{"formula": "glassy Si₀.₇₇Mg₀.₂₃O₁.₀₃₈N₀.₄₈₈", "xc": "ML-DFT (r2SCAN)", "remark": "a learned potential made the glass", "ΔEf [eV/atom]": -2.24}
{"formula": "amorphous Se68Al32 oxide", "xc": "ML-DFT (r2SCAN)", "remark": "a learned potential made the glass", "ΔEf [eV/atom]": -1.98}
{"formula": "glassy Ge₁₇As₂₃S₆₀", "xc": "ML-r2SCAN+D3", "remark": "a learned potential made the glass", "ΔEf [eV/atom]": -0.16}
{"formula": "amorphous Si58Ta33Sc9 oxide", "xc": "ML-DFT (r2SCAN)", "remark": "a learned potential made the glass", "ΔEf [eV/atom]": -2.98}
{"formula": "glassy Sb₂₅Ge₁₁S₆₄", "xc": "ML-r2SCAN+D3", "remark": "a learned potential made the glass", "ΔEf [eV/atom]": -0.23}
{"formula": "glassy 30.3Al₂O₃-21.2Ta₂O₅-36.4SiO₂-12.1TiO₂ (mol%)", "xc": "ML-DFT (r2SCAN)", "remark": "a learned potential made the glass", "ΔEf [eV/atom]": -3.01}
{"formula": "amorphous As20Si10Se42Te28", "xc": "ML-r2SCAN+D3", "remark": "a learned potential made the glass", "ΔEf [eV/atom]": -0.07}
{"formula": "glassy 75SiO₂-18.1Ta₂O₅-6.9Sc₂O₃ (mol%)", "xc": "ML-DFT (r2SCAN)", "remark": "a learned potential made the glass", "ΔEf [eV/atom]": -2.99}